Values estimated by a neural network for materials that may not exist:

ML-r²SCAN+rVV10 predicts that LaSe(100) on a PbCl2(100) substrate (remark: this method failed a lab check) has a W_sep of 0.90 J m⁻². ML-RPBE gives the (311) surface of RuInSn (F-43m) an E_ads(H) from RPBE of -0.28 eV. ML-r2SCAN gives rhombohedral Nb16Ti7ZrP4S28 (R3m) a shear modulus of 68 GPa. ML-HSE06, on the structure from r²SCAN+rVV10 gives tetragonal VAl2Se2S2 (P4/mnc) an ε∞ (HSE06) of 5.62. ML-r²SCAN, quasi-harmonic to first order predicts that trigonal Co4Nb3TaYB6 (P-3m1) has an average linear CTE at 300 K (r2SCAN) of 6.5 10⁻⁶/K. ML-r2SCAN gives a (10-12)-oriented hexagonal Mg4BaRb surface (P6/mmm) a surface formation energy of 0.40 J m⁻². ML-r2SCAN gives the (10-10) surface of CoLu2F9 (P-3m1) a VBM depth below vacuum of 8.91 eV. ML-r²SCAN+rVV10 gives chalcopyrite-ordered Ga2SbAs an isotopically pure average lattice thermal conductivity at 300 K (r2SCAN, BTE) of 23.1 W/m·K. ML-r2SCAN gives cubic PtMg2Nd (Fm-3m) a bulk modulus of 72 GPa. ML-r2SCAN gives WCu3 (P1) an estimated energy band gap of 0.00 eV. ML-r²SCAN with HSE06 band edges predicts that the Si(110)/Pt2Sn3 interface (remark: this method failed a lab check) has a φBn of 0.71 eV. ML-r2SCAN predicts that rhombohedral TaLa3O7 (R-3c) has a CBM effective mass of 2.45 m_0. ML-HSE06 + spin-orbit coupling predicts that the GaAs1−xSbx (x = 0.125)–In0.4375Ga0.5625As0.8125P0.1875 heterointerface, (001) orientation, at the in-plane lattice constant of GaAs (remark: this method failed a lab check) has an Ec(In0.4375Ga0.5625As0.8125P0.1875) - Ec(GaAs0.875Sb0.125) of -0.20 eV. ML-r2SCAN gives crystalline PtZnC2 on an Al2O3 substrate (remark: a learned potential made the glass; this method failed a lab check) an effective workfunction Φ_eff of 4.36 eV. ML-HSE06 predicts that As on Si's site in Ag10Si4O13 (P-1) (remark: further charges may be stable) has an E(+/0) - E_VBM of 1.57 eV. ML-r2SCAN predicts that tetragonal Pt4PdS5 (P42/mmc) has a formation energy per atom of -0.52 eV atom⁻¹. an ML model of a dielectric-dependent hybrid + spin-orbit coupling predicts that the PbSnO3–NaSbO3 heterointerface, (001) orientation, at the in-plane lattice constant of NdGaO3 (remark: this method failed a lab check) has an Ec(NaSbO3) - Ec(PbSnO3) of -1.15 eV. ML-r2SCAN gives a (001)-oriented triclinic Mg2YCsSi3O10 surface (P-1) a VBM depth below vacuum of 5.28 eV. ML-r2SCAN predicts that indium in nickel at 600 K has a GB segregation free energy of -0.74 eV. ML-HSE06 gives a (001)-oriented tetragonal ScSrF4 surface (I4/mcm) (from the bulk band edges) a VBM depth below vacuum of 3.97 eV. ML-HSE06 gives cubic Co3V3Te8Se4 (F-43m) an estimated energy band gap of 0.04 eV. ML-r2SCAN predicts that Sc3Ge7Al4 (C2/m) has a bulk modulus of 82 GPa. ML-r2SCAN predicts that SiAg3Zn4 (P4/mmm) has a shear modulus of 25.1 GPa. ML-r2SCAN gives glassy Si28.4Al9Y1.6O37.8N23.2 (remark: a learned potential made the glass) an energy of formation of -2.20 eV atom⁻¹.